Surrogate-model predictions

When a film of AuCu3-type TmIn3(110) on tetragonal Na2HgO2(110) is calculated with estimated r²SCAN+rVV10 (remark: this method failed a lab check: work of separation), the work of separation is 1.65 J/m².

When a film of Cu3Au(111) on Mo5Si3(101) is calculated with estimated r²SCAN+rVV10 (remark: this method has passed no lab check, and failed one on pairs that react), the work of separation is 3.27 J/m².

We ran estimated r²SCAN+rVV10 on a film of orthorhombic NbB(010) on marcasite-type NiSb2(101) and found that its work of separation is 3.05 J/m².

We ran estimated r²SCAN+rVV10 on Pm-3m HfRu(100) on Pm-3m Sc3InN(110) and found that its work of separation is 3.3 J/m².

We ran estimated r²SCAN+rVV10 on C2/m NbSb2(10-1) on Pm-3m ScPt3(111) and found that its work of separation is 2.25 J/m².

We ran estimated r²SCAN+rVV10 on Fm-3m SrO(100) on P-3m1 Pr2O2S(0001) and found that its work of separation is 0.7 J/m².

We ran estimated r²SCAN+rVV10 on a film of β-W(100) on hexagonal ZrB2(11-20) and found that its work of separation is 5.12 J/m².

We ran estimated r²SCAN+rVV10 on a film of orthorhombic Pd3B(001) on fcc Ag(111) and found that its work of separation is 2.4 J/m².

When P21/m Nb2Se3(10-1) on Pnma GeSe(100) is calculated with estimated r²SCAN+rVV10 (remark: this method failed a lab check: work of separation), the work of separation is 0.35 J/m².

When P-62m TaN(11-20) on P4/mmm NbIr(110) is calculated with estimated r²SCAN+rVV10, the work of separation is 3.84 J/m².

We ran estimated r²SCAN+rVV10 on Al(111) on MgF2(100) (rutile structure) (remark: this method failed a lab check: a work of adhesion's change between two substrates) and found that its work of separation is 0.25 J/m².

When a film of Ce(001) on Si-terminated V3Si(111) is calculated with estimated r²SCAN+rVV10 (remark: this method has passed no lab check, and failed one on pairs that react), the work of separation is 3.2 J/m².

When a film of CsCl-type TmTl(110) on trigonal Ti6O(0001) is calculated with estimated r²SCAN+rVV10, the work of separation is 2.99 J/m².

We ran estimated r²SCAN+rVV10 on R-3m Bi(01-12) on P6322 Ni3N(10-11) and found that its work of separation is 2.56 J/m².

We ran estimated r²SCAN+rVV10 on a film of cubic YPt3(100) on pyrochlore Ca2Nb2O7(110) (remark: this method failed a lab check: work of separation) and found that its work of separation is 1.07 J/m².

When a film of hexagonal Ti2InN(0001) on hexagonal Hf5Al3N(0001) is calculated with estimated r²SCAN+rVV10, the work of separation is 4.35 J/m².